Q: What does ML-r2SCAN give for Sr2AlFe4SnRh2 (R-3m)?
A: The interband part of Im ε(ω) at a photon energy of 5 eV is 5.2.

Task: estimate the ML-r2SCAN result for LaMgAuIn (F4̄3m).
Answer: interband part of Im ε(ω) at a photon energy of 5 eV 6.1